Estimates for ideal, clean interfaces

estimated r2SCAN+rVV10 gives the hexagonal Nd(0001)/tetragonal Si₃Ge(112) [diamond structure (110)] interface (remark: this method failed a lab check: work of separation) an ideal work of separation (W_sep) of 2.8 J m⁻².
estimated r2SCAN+rVV10 predicts that the trigonal CaMg₂N₂(101̄1)/tetragonal RbN₃(112) interface has an ideal work of separation (W_sep) of 0.52 J m⁻².
estimated r2SCAN+rVV10 predicts that the cubic Ge(111)/tetragonal BaTiO₃(100) interface has an ideal work of separation (W_sep) of 0.93 J m⁻².
estimated r2SCAN+rVV10 gives the cubic KBr(100)/cubic Mg₃NF₃(100) interface an ideal work of separation (W_sep) of 0.35 J m⁻².
estimated r2SCAN+rVV10 predicts that the trigonal Si₃N₄(101̄0)/orthorhombic CaZrO₃(001) interface has an ideal work of separation (W_sep) of 2.57 J m⁻².
estimated r2SCAN+rVV10 gives Fm-3m LaSe(100) on R-3c IrF3(10-11) (remark: this method failed a lab check: work of separation) an ideal work of separation (W_sep) of 3.81 J m⁻².
estimated r2SCAN+rVV10 predicts that Cmcm ZrSi2(010) on Pmmn Ag3Sn(100) has an ideal work of separation (W_sep) of 2.1 J m⁻².
estimated r2SCAN+rVV10 predicts that the interface between Au(111) and CrB-structured TaB(111) (remark: this method has passed no lab check, and failed one on pairs that react) has a separation work of 2.87 J m⁻².
estimated r2SCAN+rVV10 predicts that Sr(001) on Ti-ended Ti2SnC(0001) (211 MAX structure) (remark: this method has passed no lab check, and failed one on pairs that react) has a separation work of 1.61 J m⁻².
estimated r2SCAN+rVV10 gives the interface between Ir(001) and S-ended 211 MAX-structured Ti₂SC(0001) (remark: this method has passed no lab check, and failed one on pairs that react) a separation work of 2.7 J m⁻².
estimated r2SCAN+rVV10 gives the tetragonal Cr₅B₃(101)/hexagonal Dy(101̄0) interface an ideal work of separation (W_sep) of 4.17 J m⁻².
estimated r2SCAN+rVV10 predicts that the interface between Zr(0001) and rock salt-structured HfC(110) (remark: this method has passed no lab check, and failed one on pairs that react) has a separation work of 4.78 J m⁻².
estimated r2SCAN+rVV10 predicts that P42/mnm RuO2(101) on C2/m MgV2O6(001) (remark: this method failed a lab check: work of separation) has an ideal work of separation (W_sep) of 1.37 J m⁻².
estimated r2SCAN+rVV10 predicts that the hexagonal Co(101̄1)/rock-salt MgO(100) interface (remark: this method failed a lab check: work of separation) has an ideal work of separation (W_sep) of 0.9 J m⁻².
estimated r2SCAN+rVV10 predicts that Im-3m Ta(110) on Im-3m Fe(110) has an ideal work of separation (W_sep) of 5.23 J m⁻².
estimated r2SCAN+rVV10 gives the perovskite GdGaO₃(001)/tetragonal BaSrTi₂O₆(100) [perovskite (110)] interface an ideal work of separation (W_sep) of 3.03 J m⁻².
estimated r2SCAN+rVV10 predicts that the α2-Ti₃Al(0001)/cubic CaS(100) interface (remark: this method failed a lab check: work of separation) has an ideal work of separation (W_sep) of 1.13 J m⁻².
estimated r2SCAN+rVV10 predicts that Pbam Ru5Si3(100) on C2/m CuAl(10-1) has an ideal work of separation (W_sep) of 4.27 J m⁻².
estimated r2SCAN+rVV10 gives the cubic SrSe(100)/cubic Li₂Se(111) interface an ideal work of separation (W_sep) of 0.39 J m⁻².
estimated r2SCAN+rVV10 predicts that the AlB2-type YbSi₂(101̄1)/PbFCl-type NdOCl(001) interface (remark: this method failed a lab check: work of separation) has an ideal work of separation (W_sep) of 0.42 J m⁻².
estimated r2SCAN+rVV10 gives C2/m TaSb2(001) on Pm-3m SrMg(110) an ideal work of separation (W_sep) of 1.99 J m⁻².
estimated r2SCAN+rVV10 gives the γ′-Cu₃Al(021)/rhombohedral Ge₄As₂Te₇(0001) interface (remark: this method failed a lab check: work of separation) an ideal work of separation (W_sep) of 0.96 J m⁻².
estimated r2SCAN+rVV10 predicts that the CsCl-type HoHg(110)/tetragonal Cr₅B₃(001) interface has an ideal work of separation (W_sep) of 3.47 J m⁻².
estimated r2SCAN+rVV10 predicts that the cubic V₃Ge(110)/perovskite LaLuO₃(100) interface (remark: this method failed a lab check: work of separation) has an ideal work of separation (W_sep) of 2.23 J m⁻².